Estimates, from a fitted model

For each compound: ML-estimated band gap E_g [eV]; ML-estimated Young's modulus [gigapascals]; ML-estimated volume per atom [Å³]; ML-estimated enthalpy of formation from the elements [eV/atom]
Hf3Mg4Ta2N10 2.26 341 11.2 -1.54
MoCsCeSe4 1.05 28.7 31 -1.36
Eu3P2Te9 0.84 29.4 33 -0.83
BaV2SO8 1.94 80 13.3 -2.46
Na3Mn2BeAs3 0.99 57 20 -0.52
hexagonal In0.75Ga0.25Se (space group P-6m2, #187) 1.44 40.0 27 -0.63
Yb2K3P3S12 1.93 29.5 25 -1.21
CI3ORb 2.69 11.4 35 -0.83
EuBa2Sb2 0.88 45.2 41 -1.28
MnGe2S2O2 2.29 58 17.7 -1.20
BaNd2S4 2.77 79 26 -2.41
Ag2Ba3(P2O7)2 4.07 63 15.4 -2.64
SnLi2SrSe4 2.25 42.8 25 -1.28
Ge(SO3)2 5.79 44.8 14.2 -1.43
sodium orthotantalate (Na3TaO4) 4.69 113 12.2 -2.55
La3LiO5 5.16 140 14.4 -3.46
BaNd0.97Y0.03CuS3 2.23 76 24 -1.94
BaSmAgO3 3.19 95 18.0 -2.59
Fe2W4O7 0.76 179 11.5 -1.53
Cs2Hg3S3.4Se0.6 2.43 28.0 30 -0.72
AgScI4O12 3.26 52 15.2 -0.77
monoclinic CuH5N0.59C1.41O (space group P2_1/c, #14) 3.33 24.5 9.0 -0.34
tetragonal Zr0.9Sn0.1O2 (space group P4_2/nmc, #137) 5.36 197 11.4 -3.60
Y0.96Ag0.04TiO3 1.39 192 11.6 -3.57
Au2Al4Mn4O13 2.03 187 11.0 -2.36
Cd0.9991V0.0009Se 1.76 41.8 28 -0.74
Ag6NbPS8 1.99 34.5 22 -0.40
Ni3Na2Ge4S12 1.69 46.2 21 -0.64
barium bromide chloride (BaBrCl) 6.85 36.4 31 -2.83
Lu2S0.92Cu0.08O2 4.40 179 15.4 -3.51
rhombohedral PtCoO3 (space group R-3, #148) 1.84 186 10.5 -0.95
Bi2SnSe4 0.38 51 28 -0.38